Surrogate-model predictions

1. hexagonal Zn(0001)/cubic YPt3(111): ML-predicted r2SCAN+rVV10 W_sep 2.47 J m⁻²
2. tetragonal MoO2(100)/rhombohedral LaCuO2(01-12): ML-predicted r2SCAN+rVV10 (remark: this method failed a lab check: work of separation) W_sep 0.8 J m⁻²